Ba₀.₃₇Al₀.₃₆B₀.₂₇O₀.₅₃₉N₀.₅₁₈ glass by ML-r²SCAN (remark: a learned potential made the glass) -> static dielectric constant ε0 11.7
67.5HfO₂-15.9Ga₂O₃-9.3Nb₂O₅-7.3La₂O₃ glass (mol%) by ML-r²SCAN (remark: a learned potential made the glass) -> static dielectric constant ε0 18.7
85.7ZnO-14.3Y₂O₃ glass (mol%) by ML-r²SCAN (remark: a learned potential made the glass) -> static dielectric constant ε0 14.4
Si₀.₈Mg₀.₂O₀.₇₂N₀.₇₂ glass by ML-r²SCAN (remark: a learned potential made the glass) -> static dielectric constant ε0 7.6
amorphous Al76B20Si4 oxide by ML-r²SCAN (remark: a learned potential made the glass) -> static dielectric constant ε0 7.35
58.7Sc₂O₃-41.3HfO₂ glass (mol%) by ML-r²SCAN (remark: a learned potential made the glass) -> static dielectric constant ε0 20.4
52.7Y₂O₃-47.3GeO₂ glass (mol%) by ML-r²SCAN (remark: a learned potential made the glass) -> static dielectric constant ε0 15.4
amorphous Al45Ir42La13 oxide by ML-r²SCAN (remark: a learned potential made the glass) -> static dielectric constant ε0 13.4
Si₂₉Ge₈Se₅₂Te₁₁ glass by ML-r²SCAN (remark: a learned potential made the glass) -> static dielectric constant ε0 7.46
amorphous P15Ge13Se72 by ML-r²SCAN (remark: a learned potential made the glass) -> static dielectric constant ε0 9.0
amorphous Hf92Ba8 oxide by ML-r²SCAN (remark: a learned potential made the glass) -> static dielectric constant ε0 18.2
56ZrO₂-29.7TiO₂-7.4Nb₂O₅-6.9Ta₂O₅ glass (mol%) by ML-r²SCAN (remark: a learned potential made the glass) -> static dielectric constant ε0 24.3
41HfO₂-23TiO₂-21PbO-15SiO₂ glass (mol%) by ML-r²SCAN (remark: a learned potential made the glass) -> static dielectric constant ε0 18.0
amorphous Si29Ge29Te42 by ML-r²SCAN (remark: a learned potential made the glass) -> static dielectric constant ε0 17.9
amorphous Ni81Al19 oxynitride with 51% N by ML-r²SCAN (remark: a learned potential made the glass) -> static dielectric constant ε0 14.3
72.3PbO-13In₂O₃-14.7SnO₂ glass (mol%) by ML-r²SCAN (remark: a learned potential made the glass) -> static dielectric constant ε0 18.3
52.8BaO-20.1La₂O₃-18.8Al₂O₃-8.3SiO₂ glass (mol%) by ML-r²SCAN (remark: a learned potential made the glass) -> static dielectric constant ε0 16.0
Ge₂₈Sb₂₈In₁₇Te₂₇ glass by ML-r²SCAN (remark: a learned potential made the glass) -> static dielectric constant ε0 35.1
amorphous Ge74Zr26 oxide by ML-r²SCAN (remark: a learned potential made the glass) -> static dielectric constant ε0 9.1
Si₀.₉₃Al₀.₀₇O₁.₃₈₁N₀.₃₈₉ glass by ML-r²SCAN (remark: a learned potential made the glass) -> static dielectric constant ε0 4.92
79ZrO₂-21GeO₂ glass (mol%) by ML-r²SCAN (remark: a learned potential made the glass) -> static dielectric constant ε0 19.7
65HfO₂-23.6Ta₂O₅-3.8Al₂O₃-7.6SiO₂ glass (mol%) by ML-r²SCAN (remark: a learned potential made the glass) -> static dielectric constant ε0 16.6
amorphous S51Ca49 oxynitride with 43% N by ML-r²SCAN (remark: a learned potential made the glass) -> static dielectric constant ε0 11.3
55SiO₂-27BaO-18GeO₂ glass (mol%) by ML-r²SCAN (remark: a learned potential made the glass) -> static dielectric constant ε0 7.8